# A fitted model's guesses (not simulated directly)

With ML-r²SCAN+rVV10, we obtain for Ba15Bi4Se2Br9 [P-31m] a shear modulus of 13.5 GPa.

With ML-DFT-r2SCAN, we obtain for Cs2UTe3O12 [R-3m] a shear modulus of 68 GPa.

With ML-DFT-PBEsol, we obtain for orthorhombic Y₁₆Ga₃₁As [Fmm2, No. 42] a shear modulus of 52 GPa.

With ML-r²SCAN+D4, we obtain for Mn2SBr2 [P-3m1] a shear modulus of 15.0 GPa.

Calculations on BaZn2(PO4)2 [R-3] with ML-r²SCAN+U yield a shear modulus of 42.5 GPa.

Calculations on CaZrGeO5 [P-1] with ML-DFT-r2SCAN yield a shear modulus of 54 GPa.

With ML-DFT-r2SCAN, we obtain for triclinic Nd₃Nb₄SnGeB₁₄ [P1, No. 1] a shear modulus of 142 GPa.

Calculations on NiSbAs [P3] with ML-r²SCAN+rVV10 yield a shear modulus of 65 GPa.

Calculations on monoclinic HfTaMoPb [C2/m, No. 12] with ML-DFT-r2SCAN yield a shear modulus of 30.3 GPa.

Calculations on rhombohedral FrBa₈Co₅F₂₇ [R3m, No. 160] with ML-r²SCAN+U yield a shear modulus of 26.7 GPa.

Calculations on Gd3ON3 [I-43m] with ML-DFT-r2SCAN yield a shear modulus of 68 GPa.

With ML-DFT-r2SCAN, we obtain for tetragonal Sc₇Sn₃N₂ [I4/mmm, No. 139] a shear modulus of 57 GPa.

Calculations on MgNi3H8 [Pm-3m] with ML-DFT-PBEsol yield a shear modulus of 48.1 GPa.

Calculations on tetragonal W₇Tc₅Fe₂Al₂₂ [P4/mmm, No. 123] with ML-DFT-r2SCAN yield a shear modulus of 110 GPa.

With ML-DFT-r2SCAN, we obtain for monoclinic CoZn₂ [C2/m, No. 12] a shear modulus of 51 GPa.

Calculations on rhombohedral AgGeCl₃ [R3c, No. 161] with ML-r²SCAN+rVV10 yield a shear modulus of 4.54 GPa.

With ML-DFT-r2SCAN, we obtain for FeNi4Zn3 [P4/mmm] a shear modulus of 68 GPa.

With ML-DFT-PBEsol, we obtain for orthorhombic Th₆PtC₄ [Fmm2, No. 42] a shear modulus of 44.2 GPa.

Calculations on Hf2Ti7CrRe2 [F-43m] with ML-DFT-r2SCAN yield a shear modulus of 46.8 GPa.

With ML-DFT-r2SCAN, we obtain for rhombohedral Br₃Rh₇Te₂ [R3̄m, No. 166] a shear modulus of 23.0 GPa.

With ML-DFT-r2SCAN, we obtain for rhombohedral Sr₅SiSn₃Pd₄Pt₃ [R3m, No. 160] a shear modulus of 24.7 GPa.

With ML-DFT-r2SCAN, we obtain for monoclinic Hf₃Zr₂Sb₂ [C2/m, No. 12] a shear modulus of 48.7 GPa.

Calculations on cubic Co₂Mo₁₆Ir₇Pt₇ [P4̄3m, No. 215] with ML-DFT-r2SCAN yield a shear modulus of 144 GPa.

Calculations on triclinic Tl₃MnO₃ [P1̄, No. 2] with ML-r²SCAN+U yield a shear modulus of 8.2 GPa.